Machine-learning estimates, not calculations

formula & method & remark & W$_{sep}$ [J m-2] \\
\hline
C2/c BiO2(111) on F-43m ZnS(111)A & estimated r2SCAN+rVV10 & - & 1.12 \\
PdSi(111) [Pnma] covered by Pd$_{7}$Se$_{4}$(110) [P2$_{1}$2$_{1}$2] & estimated r2SCAN+rVV10 & - & 2.72 \\
Ir$_{3}$Ge$_{7}$(100) [Im$\bar{3}$m] covered by Co(0001) [P6$_{3}$/mmc] & estimated r2SCAN+rVV10 & - & 3.11 \\
P42/nmc ZrO2(100) on Pnma Sr3SiO(100) & estimated r2SCAN+rVV10 & - & 1.07 \\
P4132 Mo3Al2C(110) on Pm-3m YZn(110) & estimated r2SCAN+rVV10 & - & 3.36 \\
Na(110) on HfO2(001) (tetragonal zirconia structure) & estimated r2SCAN+rVV10 & this method failed a lab check: a work of adhesion's change between two substrates & 0.76 \\
CaGe$_{2}$O$_{5}$(10$\bar{1}$) [P$\bar{1}$] covered by CaO$_{2}$(001) [I4/mmm] & estimated r2SCAN+rVV10 & - & 0.9 \\
LiI(110) [Fm$\bar{3}$m] covered by Cd(10$\bar{1}$0) [P6$_{3}$/mmc] & estimated r2SCAN+rVV10 & this method failed a lab check: work of separation & 0.28 \\
Pd(001) on C-ended Ti3AlC(111) (antiperovskite structure) & estimated r2SCAN+rVV10 & this method has passed no lab check, and failed one on pairs that react & 4.54 \\
Cmcm Pd3Te2(021) on Pm-3m LuPd(100) & estimated r2SCAN+rVV10 & - & 3.75 \\
PdF$_{4}$(110) [Fdd2] covered by Li$_{2}$O(111) [Fm$\bar{3}$m] & estimated r2SCAN+rVV10 & - & 1.42 \\
Sr$_{2}$PdO$_{3}$(001) [Immm] covered by NbIr$_{3}$(110) [Pm$\bar{3}$m] & estimated r2SCAN+rVV10 & this method failed a lab check: work of separation & 2.12 \\
HfO$_{2}$(001) [P4$_{2}$/nmc] covered by Ge(100) [Fd$\bar{3}$m] & estimated r2SCAN+rVV10 & - & 1.02 \\
Ag$_{2}$SiS$_{3}$(001) [P2$_{1}$/c] covered by NbB(010) [Cmcm] & estimated r2SCAN+rVV10 & this method failed a lab check: work of separation & 2.11 \\
InSe(0001) [P$\bar{6}$m2] covered by FeRh(100) [Pm$\bar{3}$m] & estimated r2SCAN+rVV10 & this method failed a lab check: work of separation & 1.92 \\
ScVO$_{4}$(110) [I4$_{1}$/amd] covered by Ba$_{2}$ZrO$_{4}$(110) [I4/mmm] & estimated r2SCAN+rVV10 & - & 1.14 \\
P-6m2 NbN(10-12) on Fm-3m K2PdCl6(100) & estimated r2SCAN+rVV10 & this method failed a lab check: work of separation & 2.32 \\
Pd(111) [Fm$\bar{3}$m] covered by ScB$_{12}$(100) [Fm$\bar{3}$m] & estimated r2SCAN+rVV10 & - & 4.13 \\
P21/c TaON(100) on I-4 ZnGa2S4(100) & estimated r2SCAN+rVV10 & - & 0.81 \\
CaSnO$_{3}$(01$\bar{1}$2) [R$\bar{3}$] covered by Zr(10$\bar{1}$1) [P6$_{3}$/mmc] & estimated r2SCAN+rVV10 & this method failed a lab check: work of separation & 3.14 \\
Ca$_{4}$As$_{2}$O(001) [I4/mmm] covered by YNiSb(110) [F$\bar{4}$3m] & estimated r2SCAN+rVV10 & - & 1.01 \\
Im-3m Li(110) on P63mc ZnS(10-10) [4H polytype] & estimated r2SCAN+rVV10 & this method failed a lab check: work of separation & 1.33 \\
TmAu(111) [Pm$\bar{3}$m] covered by Nb(100) [Im$\bar{3}$m] & estimated r2SCAN+rVV10 & - & 2.93 \\
Sr(111) on a baddeleyite-structured HfO$_{2}$($\bar{1}$11) substrate & estimated r2SCAN+rVV10 & this method failed a lab check: a work of adhesion's change between two substrates & 1.04 \\